Surrogate-model predictions

We ran ML-predicted r2SCAN+rVV10 on hexagonal Hf$_{5}$Ge$_{3}$(10$\bar{1}$0) on cubic Ca(100) and found that its work of separation is 1.88 J/m2.

When hexagonal Ru$_{2}$B$_{3}$(10$\bar{1}$0) on tetragonal Mo$_{3}$B$_{2}$(100) is calculated with ML-predicted r2SCAN+rVV10, the work of separation is 5.11 J/m2.

When Fm-3m ScSb(100) on I-4 Cu2ZnGeTe4(001) is calculated with ML-predicted r2SCAN+rVV10 (remark: this method failed a lab check: work of separation), the work of separation is 1.16 J/m2.

We ran ML-predicted r2SCAN+rVV10 on a Zn(0001) coating on N-terminated antiperovskite-type Ti$_{3}$AlN(111) (remark: this method has passed no lab check, and failed one on pairs that react) and found that its work of separation is 1.69 J/m2.

When Pm-3m VRh3(100) on I-42d CuGaSe2(110) is calculated with ML-predicted r2SCAN+rVV10 (remark: this method failed a lab check: work of separation), the work of separation is 2.54 J/m2.

We ran ML-predicted r2SCAN+rVV10 on rhombohedral SrSn$_{2}$As$_{2}$(0001) on tetragonal GeO$_{2}$(100) (remark: this method failed a lab check: work of separation) and found that its work of separation is 0.3 J/m2.

When cubic Nb$_{3}$Sn(100) on hexagonal AuSn(0001) is calculated with ML-predicted r2SCAN+rVV10, the work of separation is 3.15 J/m2.

We ran ML-predicted r2SCAN+rVV10 on orthorhombic Ag$_{3}$Sn(021) on cubic Co$_{2}$MnSi(211) and found that its work of separation is 2.54 J/m2.

We ran ML-predicted r2SCAN+rVV10 on bcc W(110) on orthorhombic CsS(101) (remark: this method failed a lab check: work of separation) and found that its work of separation is 0.41 J/m2.

When tetragonal YSi$_{2}$(101) on cubic LiBr(100) is calculated with ML-predicted r2SCAN+rVV10 (remark: this method failed a lab check: work of separation), the work of separation is 0.62 J/m2.

We ran ML-predicted r2SCAN+rVV10 on hexagonal NdGa$_{2}$(10$\bar{1}$2) on orthorhombic CrB(010) and found that its work of separation is 3.73 J/m2.

When tetragonal InGaAs$_{2}$(001) [zincblende (100)] on tetragonal SrO$_{2}$(001) is calculated with ML-predicted r2SCAN+rVV10, the work of separation is 0.57 J/m2.